Formula; Space group; Case; Functional; Result
(102)-oriented YCu4Si3 surface; P4/mmm, tetragonal; -; ML-r2SCAN; surface formation energy 1.38 J/m^2
Co3(BO3)2; P21212; (001) surface, from the bulk band edges; ML-HSE06; VBM depth below vacuum 6.37 eV